Learned estimates of DFT results for real and hypothetical materials (not simulated directly)

ML-r²SCAN predicts that Bi in Pt at 500 K has a grain boundary segregation free energy of -0.73 eV. ML-r²SCAN gives the (001) facet of PbCo4 (P2/m, no. 10) a γ_surf of 0.18 J m⁻².